This document contains no calculations or measurements, only machine-learned estimates of what each named method would give. Some random noise has been added.

The dopant segregation energy (positive if the dopant prefers the semiconductor interior to every interface site) obtained with ML-r2SCAN for the Te_Si substitutional defect in the interfacial region of Hf2Pd (relaxed from COD 1522586)/Si(001) (remark: an idealized interface) is -2.7 eV.
For the interfacial segregation energy (energy at the preferred interface site, taking the semiconductor interior as zero) of Ti5Sn3 on Si(001) with S occupying one Si site at the interface (remark: an idealized interface), ML-r2SCAN yields -2.8 eV.
The ML-r2SCAN best-site segregation energy (interface minus semiconductor interior) for a single Mg atom replacing Si at the IrGa/Si(110) interface (remark: an idealized interface) is -3.9 eV.
For NbRh3 on Si(001) with a single C interstitial at the interface (remark: an idealized interface), ML-r2SCAN gives the bulk-to-interface transfer energy (dopant energy at the best interface site minus that in the semiconductor) as about -1.7 eV.
